None of the values below was calculated or measured; each is a machine-learned estimate of what the named method would yield. Some random noise has been added.

What does estimated r2SCAN+rVV10 give for the relaxed work of separation of the TiN(001)/CrB-type VB(111) junction incorporating 0.21 ML of H (remark: this method has passed no lab check, and failed one on pairs that react)? 1.22 J/m².
The work of separation that estimated r2SCAN+rVV10 assigns to the Ag(001)/Ti-ended Ti5Si3(0001) (Mn5Si3 structure) interface with Cl at 5.2 atoms per nm² (remark: this method has passed no lab check, and failed one on pairs that react) is 0.9 J/m2.
Question: For the Rh(001)/zircon-type ZrSiO4(101) stack with an amount of Cl equivalent to 0.19 ML between the layers (remark: this method failed a lab check: a work of adhesion's change between two substrates), what is the film-substrate work of separation (including relaxation, with the impurity remaining on the surface where it is more stable) in estimated r2SCAN+rVV10? Answer: 0.7 J/m2.
Applied to a layer of TiN(001) on a substrate of ZrO2(-111) (baddeleyite structure) with 10.1 atoms of B per square nanometre sandwiched between them (remark: not checked against measurements), estimated r2SCAN gives the work of separation (relaxed separated slabs minus the joined interface, per unit area, with the impurity on its preferred side) as 1.1 J/m².
For Mo(110) bonded to ε-TaN-type TaN(11-20) with O at 3.8 atoms per nm² in between (remark: this method has passed no lab check, and failed one on pairs that react), we find the estimated r2SCAN+rVV10 work of separation to be 1.82 J/m2.
For the impurity-modified work of separation of a film of Nb(110) on ilmenite-type MgTiO3(10-14) with H impurities at 5.3e14 cm⁻² at the interface (remark: not checked against measurements), estimated r2SCAN yields about 1.3 J/m2.
System: Sn(100) on MnP-type PtSi(210) with H at 1.17 monolayer coverage where the two meet (remark: not checked against measurements); functional: estimated r2SCAN; interfacial work of separation (both surfaces relaxed, impurity retained by the one that binds it more strongly): about 0.22 J/m2.
Estimated r2SCAN predicts the work of separation for ThO2(111) (fluorite structure) coated with NiAl(110), with an amount of B equivalent to 0.69 ML at the boundary (remark: not checked against measurements) to be 0.70 J/m2.
For V(110) on fluorite-type NiSi2(110) with 2.4 atoms/nm² of Ti where the two meet (remark: not checked against measurements), the interfacial work of separation expected from estimated r2SCAN is 3.4 J/m².
The estimated r2SCAN+rVV10 prediction for the impurity-modified work of separation of VB(101) (CrB structure) covered first with 11.8 atoms/nm² of P and then with Au(111) (remark: this method has passed no lab check, and failed one on pairs that react) is 0.76 J/m2.
System: Pb(111) deposited over C at a dose of 2.7e14 cm^-2 on MgO(110) (rock salt structure) (remark: not checked against measurements); functional: estimated r2SCAN; film-substrate work of separation (including relaxation, with the impurity remaining on the surface where it is more stable): about 0.8 J/m2.
Result for the V(110)-on-LaAlO3(11-20) (rhombohedral perovskite structure) interface carrying an amount of F equivalent to 0.67 ML (remark: this method failed a lab check: a work of adhesion's change between two substrates), estimated r2SCAN+rVV10 level, work of separation: about 1.59 J/m2.
According to estimated r2SCAN, the interfacial work of separation for the Pt(001)/rock salt-type MgO(110) interface with a sheet density of 6.0e14 O atoms per cm² (remark: not checked against measurements) equals 1.7 J/m².
We report the estimated r2SCAN+rVV10 relaxed separation energy per unit area for the interface between CuZn(110) and rock salt-type TaN(001) containing O impurities at 1.2e15 cm⁻² (remark: this method has passed no lab check, and failed one on pairs that react) as 1.3 J/m².
For a layer of La(111) on a substrate of TiN(001) (rock salt structure) with B at an areal density of 6.2 nm^-2 sandwiched between them (remark: not checked against measurements), the estimated r2SCAN relaxed adhesion energy (work per area to split the interface, minimized over which surface keeps the impurity) is 1.5 J/m2.
As for Ca(111) deposited over Al at a coverage of 1.73 ML on FeB-type TiSi(210) (remark: not checked against measurements), the relaxed separation work with estimated r2SCAN comes out at about 1.7 J/m².
The work of separation (relaxed separated slabs minus the joined interface, per unit area, with the impurity on its preferred side) that estimated r2SCAN assigns to Al3Sc(111)/HfSi(210) (FeB structure) with 5.7 B atoms per square nanometre between film and substrate (remark: not checked against measurements) is 2.33 J/m2.
For an interface holding 9.8 atoms of N per square nanometre between Cu(111) and Ru-ended RuSi(111) (caesium chloride structure) (remark: not checked against measurements), we find the estimated r2SCAN work of separation (relaxed separated slabs minus the joined interface, per unit area, with the impurity on its preferred side) to be about 1.9 J/m2.
